Machine-learning estimates, not calculations

Calculations on an extra, interstitial K atom next to a N_i interstitial in diamond cubic Si [Fd-3m] with ML-predicted HSE06 yield an association energy for K_i(+1) + N_i(0) → K_i–N_i(+1) of 0.66 eV.
With estimated HSE06, we obtain for the first-neighbour pair formed by Si substituting for Hf and one Be atom in place of a host Hf atom in Hf0.5Zr0.5O2 in hafnia's polar orthorhombic form, with Hf and Zr in alternate (001) planes a binding energy (Fermi level at mid-gap) of 0.76 eV.
With ML-predicted HSE06, we obtain for P on S's site next to Zr on Mo's site in molybdenite (MoS2) [P63/mmc] a binding energy of the complex formed via P_S(-1) + Zr_Mo(-2) + 3 h⁺ → P_S–Zr_Mo(0) of 0.17 eV.
Calculations on Si on the O site beside Mo in place of one Al atom in α-Al2O3 [R-3c] with estimated HSE06 yield a binding energy for Mo_Al(0) + Si_O(-2) → Mo_Al–Si_O(-2) of 1.72 eV.